Crystal; Space group; Method; Poisson's ratio
LaMgOSb2; P4/mmm, #123; ML-DFT (r2SCAN); 0.319
Cd2FLa6N; Amm2, #38; ML-r²SCAN+rVV10; 0.296
CsS3; P21/m; ML-r²SCAN+rVV10; 0.279
BeGeSe4Sr; Ama2, #40; ML-r²SCAN+rVV10; 0.247
strontium zinc selenide (SrZnSe2); Pnma, #62; ML-r²SCAN+rVV10; 0.286
Zn-Ga-Co-Pt compound Zn10Ga15Co6Pt4; P4/mmm, #123; ML-DFT (r2SCAN); 0.324
lanthanum chromium fluoride (LaCrF6); Fm-3m, #225; ML-DFT (r2SCAN); 0.341
gold mercury sulfide (AuHg2S); R-3m, #166; ML-DFT (r2SCAN); 0.423
Ag6O8SeSi; I4_1/amd, #141; ML-DFT (r2SCAN); 0.369
Cu2InNbO8Sr2; I4/mcm, #140; ML-DFT (r2SCAN); 0.280
niobium copper phosphide (NbCuP); I4/mmm, #139; ML-DFT (r2SCAN); 0.309
lead strontium selenide (PbSrSe2); Pm, #6; ML-r²SCAN+rVV10; 0.276
NSiZr3; Cmmm, #65; ML-DFT (r2SCAN); 0.250
U-Sc-Rh compound U3ScRh4; P4/mmm, #123; ML-DFT (r2SCAN); 0.391
palladium selenide (PdSe); P4_2/mmc, #131; ML-DFT (r2SCAN); 0.429
Y-Fe-Ir-Sc compound Y3FeIr2Sc3; P-62m, #189; ML-DFT (r2SCAN); 0.356
Zr-Pd-Cu-In compound ZrPdCuIn; F-43m, #216; ML-DFT (r2SCAN); 0.362
francium potassium rubidium fluoride (FrK2RbF4); P2_1, #4; ML-r²SCAN+U; 0.320
Co24La4Mg9Nb4Zr; P4/mbm, #127; ML-DFT (r2SCAN); 0.304
F9GeSnZn; P2_1/c, #14; ML-DFT (r2SCAN); 0.210
gold cobalt fluoride (Au5Co3F12); P-62m, #189; ML-r²SCAN+U; 0.362
TiMoAuFe; Pmmm; ML-DFT (r2SCAN); 0.337
SnZrPtBi; F-43m; ML-DFT (r2SCAN); 0.382
La7Co18Ge2B12; P63/mmc; ML-DFT (r2SCAN); 0.260
Mg-Pd-Au-Al compound Mg3PdAu2Al3; P-62m, #189; ML-DFT (r2SCAN); 0.338
CaGa8Rh15Sr4Ti4; Pca2_1, #29; ML-DFT (r2SCAN); 0.302
Y-Sc-Al-Zn compound YSc5Al6Zn3; P3m1, #156; ML-DFT (r2SCAN); 0.207
Mg5Rh2Au; Pbam; ML-DFT (r2SCAN); 0.328
Ga12La10Mg8Pd5Zn15; P2, #3; ML-DFT (r2SCAN); 0.266
Au-Ga-Sn compound AuGaSn; P-6m2, #187; ML-DFT (r2SCAN); 0.407
Ba2GeMn4Te18Y2Zr; P4/mmm, #123; ML-r²SCAN+rVV10; 0.285
Cu5La3NiS11Sc2; Pm, #6; ML-DFT (r2SCAN); 0.311